Br18Ir3Pb2Sr (Pmma) by ML-r2SCAN+rVV10 => reflectance (650 nm) 17.8 %
AsLiPd6 (P4/mmm) by ML-r2SCAN => states at Fermi level 0.80 per eV per atom